Output of a DFT surrogate for materials that may not exist:

| Formula | Space group | Theory | SOC-corrected cohesive energy [eV atom⁻¹] |
|---|---|---|---|
| Ba3Si6Ge3Ir4Rh | I4mm, tetragonal | ML-DFT-r2SCAN | 5.20 |